Estimates only: a machine-learned model predicted what each named method would give, and no value below is a calculation or measurement. Some random noise has been added.

For a system consisting of Mg occupying one Si site sitting between the Ti5Si3 (Mn5Si3 type) film and the SiGe(001) surface (remark: an idealized interface), the ML-estimated r2SCAN segregation energy is about -2.01 eV.
The ML-estimated HSE06 value of the defect-pair binding energy for a single Cu atom replacing Zr immediately neighbouring an extra Au atom between lattice sites in zircon, ZrSiO4 (remark: all defects neutral) is 4.4 eV.
For a system consisting of an extra Pt atom between lattice sites with Cl at an interstitial site as its nearest neighbour in AlN, the ML-estimated HSE06 pair binding energy (energy of the isolated neutral defects minus that of the neutral pair) is 4.1 eV.
For the nearest-neighbour configuration of one Al atom in an interstitial position and a single Cu atom replacing Si in silicon, the binding energy (neutral pair relative to its separate neutral parts, positive if bound) expected from ML-estimated HSE06 is 3.3 eV.
For the nearest-neighbour pair of a single Nb interstitial and Si occupying one O site in wurtzite ZnO, the binding energy (neutral pair relative to its separate neutral parts, positive if bound) at the ML-estimated HSE06 level of theory is 3.5 eV.
When ZrSiO4 with Cr on the Zr sublattice sitting right next to an interstitial Cl atom (remark: all defects neutral) is treated with ML-estimated HSE06, the pair binding energy is 2.7 eV.
The entry for germanium containing Cd substituting for Ge and an interstitial F atom as nearest neighbours records the ML-estimated HSE06 complex binding energy (sum of the two neutral formation energies minus that of the neutral pair) as 0.9 eV.
The defect-pair binding energy obtained with ML-estimated HSE06 for substitutional N on the O site and the Bi-on-Hf substitution on neighbouring sites in HfZrO4 (remark: all defects neutral) is 3.2 eV.
Density functional theory with ML-estimated r2SCAN puts the dopant segregation energy (best interface site relative to the semiconductor interior, negative if the interface is preferred) for a single Te atom replacing Si placed at the NbN-on-Si(001) interface (remark: an idealized interface) at -2.7 eV.
The short answer is that the ML-estimated r2SCAN segregation energy (minimum dopant energy over interface sites minus its energy within the semiconductor) for the Ni interstitial placed at the amorphous Nb2O5-on-Si(001) interface (remark: an idealized interface; a learned potential made the glass) is -0.9 eV.
The entry for the Zn interstitial adjacent to the Ru interstitial in SiGe records the ML-estimated HSE06 neutral-pair binding energy as about 0.8 eV.
The predicted interstitial trapping energy (energy before capture minus energy after, neutral charge states throughout) for the defect in Si (Fd-3m) made by adding an interstitial Na atom to a vacancy with four Sb on neighbouring lattice sites, using ML-estimated HSE06, is 0.9 eV.
At the ML-estimated HSE06 level, the binding energy (energy released when two neutral defects form a neutral pair) for hafnon, HfSiO4 containing the Bi-on-O substitution and Mo at an interstitial site as nearest neighbours is 4.6 eV.
The ML-estimated HSE06 result for the binding energy (neutral pair relative to its separate neutral parts, positive if bound) of S at a site normally held by Si with Ru at a site normally held by Si as its nearest neighbour in Si is 1.8 eV.
When a single N interstitial and an extra N atom between lattice sites on neighbouring sites in germanium (remark: all defects neutral) is treated with ML-estimated HSE06, the defect-defect binding energy is about 1.72 eV.
ML-estimated HSE06 puts the neutral-pair binding energy (positive when the pair is more stable than its separate neutral parts) for the nearest-neighbour pair of a single C atom replacing Mg and the Cr-on-Mg substitution in MgO (Fm-3m) at about 3.2 eV.
Density functional theory with ML-estimated r2SCAN puts the interfacial segregation energy for S occupying one Si site placed at the CoSi2 (fluorite type)-on-Si(110) interface (remark: an idealized interface) at about -1.4 eV.
